These calculated values have been blurred a little, so none is exact.

For W_i diffusion in bixbyite Sc2O3 (Ia-3, 2+ charge state, unpaired electrons: 2), approximate r2SCAN meta-GGA gives the migration barrier (in all three dimensions) as about 3.1 eV.
Method: approximate r2SCAN meta-GGA; property: free energy of segregation to grain boundaries; structure: Be in Ta at 650 K; value: -3.11 eV.
Our approximate HSE06 hybrid DFT estimate of the transition level above valence band (+1/0) for Si on Ga's site next to Zn on Ga's site in beta-Ga2O3 (C2/m) is 0.9 eV.
When the GaAs1−xSbx (x = 0.0625)–AlAs1−xPx (x = 0.4375) heterointerface, coherently strained to (001)-oriented GaAs is treated with approximate HSE06+SOC, the hole barrier from the first layer into the second is 0.83 eV.
Our approximate r2SCAN meta-GGA estimate of the activation energy of diffusion for vacancy-assisted diffusion of substitutional Ga on Au sites in Au is about 0.5 eV.
The energy relative to the main interface site (in place of Si, in the second atomic layer of Si) obtained with approximate r2SCAN meta-GGA for an interfacial P_Ge or P_Si defect in the Ge/Si(110) heterostructure (1.59×10¹⁴ atoms/cm²) is about 0.06 eV.
At the approximate r2SCAN meta-GGA level, the migration barrier (in all three dimensions) for vacancy-assisted diffusion of substitutional Ga on Co sites in fluorite-type CoSi2 (Fm-3m) is about 2.9 eV.
The predicted electron barrier for Mo2C on AlGaN2(0001) (remark: this method failed its lab check), using approximate r2SCAN with HSE06 band edges, is 2.2 eV.
The predicted shift of the electron barrier for the S-doped Si0.5Ge0.5/a-Ti0.50(Si,Ge)0.50 junction (wide sample 5, dopant on Si site 4 in layer 5, 4 neighboring Si), using approximate HSE06 (VASP, unrelaxed), is about -0.6 eV.
The binding energy (positive if they attract) (Y_Zr(0) + H_i(+1) → Y_Zr–H_i(+1)) obtained with approximate PBE0 for an Y_Zr-H_i pair in ZrHfO4 (Pc, chemically ordered alloy) is -0.14 eV.
According to approximate r2SCAN meta-GGA, the segregation energy (from the interior of GaN) for scandium sitting on gallium or indium sites where the In0.25Ga0.75N layer meets the underlying GaN(0001) (0.95×10¹⁴ atoms/cm²) (remark: a nearly equal site gives another shift) equals about -0.03 eV.
Approximate r2SCAN (VASP, unrelaxed, k points: 4) segregation energy from the bulk for P for Ge in plane 3 (site 2, with 3 Ge and 1 Si as neighbours) at a contact of amorphous Ni0.50(Si,Ge)0.50 on Si0.5Ge0.5, sample 3: -0.89 eV.
Checked the approximate r2SCAN meta-GGA segregation energy per defect for a Σ = 5 (210) boundary in rhodium containing boron in interstitial void 1 and got -0.9 eV.
Our approximate r2SCAN meta-GGA estimate of the segregation energy (from the interior of Ge) for an interfacial Al_Ge or Al_Si defect in the Ge/Si(111) heterostructure (1.95×10¹⁴ atoms/cm²) is 0.06 eV.
Modelling a C_O-La_Al pair in alpha-Al2O3 (remark: C_O–La_Al(-2) has rearranged away from the named sites) with approximate PBE0, one finds that the transition level above valence band (-1/-2) is 5.62 eV.
If you need the metastable transition level below conduction band (+1/0) for a V_O center in ZrSiO4 (I41/amd), approximate HSE06 hybrid DFT gives 3.5 eV.
Using approximate r2SCAN meta-GGA, we find that the binding energy (positive if they attract) (As_B(+2) + C_As(-1) → As_B–C_As(+1)) for an As_B-C_As pair in cubic BAs (remark: As_B–C_As(+1) can rearrange into a lower defect; As_B–C_As can rearrange into a lower defect) is about 1.51 eV.
The approximate r2SCAN meta-GGA prediction for the segregation energy (from the interior of Ge) of Zn in place of Ge or Si at the interface of Si0.5Ge0.5 on Ge(001) (1.55×10¹⁴ per cm²) (remark: the alloy is an ordered stand-in) is about 0.0 eV.
